These calculated values have been blurred a little, so none is exact

crystal  space group  system  theory  remark  result
wurtzite ZnO  -  Cu substituting Zn and migrating via a Zn vacancy [-2], unpaired electrons: 1  approximate r2SCAN  -  migration barrier (within the (0 0 1) plane) 1.54 eV
C  Fd-3m  H on interstitial sites, q = -1, diamond-cubic  approximate r2SCAN  -  energy barrier for diffusion (excluding formation) (in all three dimensions) 2.27 eV
Al2O3  C2/m  interstitial Ta atom, q = +5, θ-phase  approximate r2SCAN  r2SCAN's barrier changed by +0.77 eV from the smaller supercell to the larger, so it may not be converged in the cell's size; In r2SCAN a form with the displaced host atom further from the guest, or the host further rearranged, lies up to 0.3 eV below the lowest compact form; The r2SCAN search in 240 sites also met a path whose top is at only about 2.1 eV  migration barrier (along [0 1 0]) 2.18 eV
GeO2  -  Ar_i, q = 0, α-quartz  approximate r2SCAN  -  diffusion barrier (along [0 0 1]) 0.52 eV
SnO  -  O-site N with an adjacent O vacancy with charge -1, tetragonal  approximate HSE06  In r2SCAN, at the highest saddle, a mostly filled level lies 0.15 eV above the host's conduction edge, so with that method's gap the defect may not hold this charge there  hopping barrier for long-range diffusion (within the (0 0 1) plane) 1.56 eV
zinc-blende ZnSe  -  Cu_Zn with a neighbouring V_Zn in charge state -2, unpaired electrons: 1  approximate r2SCAN  -  energy barrier for diffusion (excluding formation) (in all three dimensions) 0.88 eV
SnO2  -  Hf atom at an interstitial site, q = +4, rutile  approximate HSE06  -  rate-limiting migration barrier (along [0 0 1]) 1.32 eV
ZnTe  F-43m  Na migration by the interstitial mechanism, zinc-blende, charge +1  approximate HSE06  -  migration barrier (in all three dimensions) 1.39 eV
GaN  -  interstitial Fe atom carrying total charge +2, wurtzite, unpaired electrons: 4  approximate HSE06  -  migration barrier (within the (0 0 1) plane) 0.82 eV
silicon  -  Cr interstitial [+1], unpaired electrons: 5  approximate r2SCAN  -  hopping barrier for long-range diffusion (in all three dimensions) 0.46 eV
In2O3  Ia-3  interstitial As diffusion, bixbyite, charge +3  approximate HSE06  -  migration barrier (in all three dimensions) 1.63 eV